These calculated values have been blurred a little, so none is exact

approximate HSE06 gives Y on Ge's site next to a vacancy of O in alpha-quartz GeO2 in P3121 (remark: the host may rearrange around Y_Ge–v_O(-1)) a (1+/1−) level relative to the valence band maximum of 3.47 eV.
approximate HSE06 gives the V_Ga–Te_As center in ZB gallium arsenide (remark: v_Ga can rearrange into a lower defect) a binding energy of the complex (Te_As[1+] + V_Ga[2−] → (Te_As-V_Ga)[1−], positive if bound) of 1.19 eV.
approximate HSE06 gives the F_O–C_O center in ordered Hf0.5Zr0.5O2 in Pc, no. 7 (an ordered alloy) (remark: the host may rearrange around C_O–F_O(+5); the host may rearrange around C_O(+4)) a binding energy of the complex (C_O[4+] + F_O[1+] → (C_O-F_O)[5+], positive if bound) of -0.37 eV.
approximate HSE06 predicts that the F_i–Si_Ge center in α-germanium has a binding energy of the complex (Fermi energy at the conduction band edge, positive if bound) of 0.63 eV.
approximate HSE06 gives the Mg_Si–Al_Si center in beta-silicon nitride (remark: the host may rearrange around Al_Si–Mg_Si(+1)) a (1+/0) level relative to the valence band maximum of 0.26 eV.
approximate HSE06 predicts that the V_In–Si_Ga center in IGZO (InGaZnO4) in P2/m, no. 10 (an ordered alloy) (remark: Si_Ga–v_In(+2) can rearrange into a lower defect; the host may rearrange around Si_Ga–v_In(+2); a lower state of Si_Ga–v_In(+2) may be missing; Si_Ga–v_In can rearrange into a lower defect; the host may rearrange around v_In(0)) has a binding energy of the complex (Si_Ga[1+] + V_In[0] + h⁺ → (Si_Ga-V_In)[2+], positive if bound) of 0.63 eV.
approximate r2SCAN predicts that diffusion of interstitial copper in yttrium fluoride (YF3) in Pnma, no. 62 (orthorhombic, charge state +1) has a barrier to migration in the [0 1 0] direction of 0.19 eV.
approximate HSE06 gives the Cu_i–Zn_Al center in sapphire (alumina) (remark: the host may rearrange around Zn_Al–Cu_i(-2); Zn_Al–Cu_i can rearrange into a lower defect) a (0/2−) level relative to the valence band maximum of 8.12 eV.